About these data: all values are estimated by a machine-learned model of the named method and are neither calculated nor measured. Some random noise has been added.

If ML-estimated HSE is used for the vacancy-centred ZnAsV cluster in Si (remark: all defects neutral), the resulting cumulative binding energy is 3.5 eV.
Our ML-estimated HSE estimate of the pair binding energy (positive = bound) for neutral defects for C_Ge–W_Ge in zinc-blende SiGe (alloy in an ordered configuration) is 0.32 eV.
The ML-estimated HSE interstitial trapping energy for the defect in diamond-cubic germanium made by adding an extra Pt atom between lattice sites to a vacancy with four Be on neighbouring lattice sites (remark: all defects neutral) is 3.45 eV.
Property: binding energy (positive if they attract) (between neutral defects); system: Al at the Ge position next to O at an interstitial site (Al<sub>Ge</sub>–O<sub>i</sub>) in zinc-blende Si<sub>0.5</sub>Ge<sub>0.5</sub> (modeled as an ordered alloy); ML-estimated HSE value: 1.14 eV.
For the defect in diamond-cubic Ge made by adding the C interstitial to the C2V cluster (remark: all defects neutral), the ML-estimated HSE incremental interstitial binding energy is 5.1 eV.
For the binding energy (positive if they attract) (between neutral defects) for Ba on Ge's site next to Li on Ge's site in zinc-blende SiGe (F-43m, an ordered alloy), the ML-estimated HSE value is about 2.07 eV.
The ML-estimated HSE functional places the E_bind (positive means attraction) for neutral pair from neutral constituents for the (Cr_Si + Sr_Si) complex in zinc-blende Si0.5Ge0.5 (F-43m, ordered arrangement of the alloy atoms) at 1.0 eV.
The entry for a carbon–rhenium defect pair (C$_\text{Si}$–Re$_\text{Ge}$) in zinc blende Si$_{0.5}$Ge$_{0.5}$ (F$\bar{4}$3m, an ordered alloy) records the ML-estimated HSE E$_{bind}$ (neutral pair from neutral constituents, isolated defects minus complex) as 1.1 eV.
Applied to Pd at an interstitial site attached to a vacancy with four Sn on neighbouring lattice sites in Si (remark: all defects neutral), ML-estimated HSE gives the interstitial-to-cluster binding energy as 1.85 eV.
[ML-estimated HSE] The binding energy of the added interstitial for interstitial Zr held at a cluster of two N substituted next to a vacancy in Ge (germanium) (remark: all defects neutral) is 4.3 eV.
For the binding energy of the complex for neutral pair from neutral constituents (energy cost of separating the pair) of interstitial Mo next to interstitial Pt in diamond cubic Si (Fd-3m), ML-estimated HSE yields 1.40 eV.
With ML-estimated HSE, the E<sub>bind</sub> (positive = bound) for neutral pair from neutral constituents for an indium–copper defect pair (In<sub>Si</sub>–Cu<sub>i</sub>) in silicon-I is about 1.5 eV.
Applied to a vacancy whose nearest neighbours include three B and one Te in diamond cubic Si (Fd-3m), ML-estimated HSE gives the cluster binding energy (isolated neutral vacancy and dopants minus the neutral cluster) as 5.33 eV.
For the incremental interstitial binding energy for a single Au interstitial held at a monovacancy with three Bi substituted in its first shell in diamond cubic Si (remark: all defects neutral), the ML-estimated HSE value is 2.2 eV.
